Rough figures, taken from calculations and perturbed at random

Compound & Space group & Case & Functional & Remark & Result \\
\hline
monoclinic HfO2 & P21/c & single Nb atom replacing Hf paired with N at an interstitial site at nearest-neighbour distance & approximate HSE06 & Nb_Hf–N_i can rearrange into a lower defect; N_i can rearrange into a lower defect & E_B (neutral) 2.06 eV \\
3C-SiC & F-43m & 1NN complex of a single B atom replacing Si with the B_Si substitutional defect & approximate HSE06 & - & position of the 0/-1 level above the VBM 1.23 eV \\
alpha-Al2O3 & - & Y on Al's site next to a vacancy of Al & approximate HSE06 & Y_Al–v_Al can rearrange into a lower defect; v_Al can rearrange into a lower defect & binding energy (Fermi level at mid-gap) 0.73 eV \\
MgO & Fm-3m & B_Mg-Li_Mg complex & approximate HSE06 & - & equilibrium binding energy at mid-gap 0.67 eV \\